Estimates for ideal, clean interfaces

| crystal | method | remark | result |
|---|---|---|---|
| hexagonal BeO (101̄0) deposited on tetragonal RbAlF₄ (100) | surrogate r2SCAN+rVV10 | - | work of interfacial separation 0.68 J/m^2 |
| cubic ZrC (100) deposited on hexagonal NbAu₂ (101̄1) | surrogate r2SCAN+rVV10 | - | work of interfacial separation 2.56 J/m^2 |
| orthorhombic Sc₂Te₃ (001) deposited on cubic Ge (100) | surrogate r2SCAN+rVV10 | - | work of interfacial separation 0.7 J/m^2 |
| I4/mmm NbPd3(112) on Fdd2 PtF4(100) | surrogate r2SCAN+rVV10 | this method failed a lab check: work of separation | work of interfacial separation 2.78 J/m^2 |
| L12 ThRh₃ (110) deposited on cubic BP (110) | surrogate r2SCAN+rVV10 | this method failed a lab check: work of separation | work of interfacial separation 3.69 J/m^2 |
| Fd-3m NdMg2(111) on Fm-3m InTe(100) | surrogate r2SCAN+rVV10 | - | work of interfacial separation 1.84 J/m^2 |
| monazite-type LaPO₄ (010) with an Ir (111) overlayer | surrogate r2SCAN+rVV10 | this method failed a lab check: a work of adhesion's change between two substrates | work of separation (WoS) 0.72 J/m^2 |
| tetragonal Cr₅B₃ (101) deposited on L21 Co₂FeAl (100) | surrogate r2SCAN+rVV10 | - | work of interfacial separation 5 J/m^2 |
| tetragonal TiAl₃ (001) deposited on tetragonal Ir₃Si (101) | surrogate r2SCAN+rVV10 | - | work of interfacial separation 4.92 J/m^2 |
| orthorhombic NiSi (011) deposited on cubic SrTl (100) | surrogate r2SCAN+rVV10 | - | work of interfacial separation 2.16 J/m^2 |
| hexagonal Ta₂AlC (0001) deposited on hexagonal CdS (0001)B | surrogate r2SCAN+rVV10 | this method failed a lab check: work of separation | work of interfacial separation 3.61 J/m^2 |
| I-42d ZnSnP2(110) on F-43m ErNiSb(110) | surrogate r2SCAN+rVV10 | - | work of interfacial separation 1.74 J/m^2 |
| cubic LaS (100) deposited on tetragonal VNi₃ (112) | surrogate r2SCAN+rVV10 | - | work of interfacial separation 2.46 J/m^2 |
| α-MoB (001) deposited on tetragonal Cr₅B₃ (112) | surrogate r2SCAN+rVV10 | - | work of interfacial separation 5.25 J/m^2 |
| fcc Rh (110) deposited on tetragonal Zr₅Te₄ (100) | surrogate r2SCAN+rVV10 | - | work of interfacial separation 3.48 J/m^2 |
| tetragonal Ta₂Ni (101) deposited on orthorhombic ZrPtGe (100) | surrogate r2SCAN+rVV10 | - | work of interfacial separation 4.1 J/m^2 |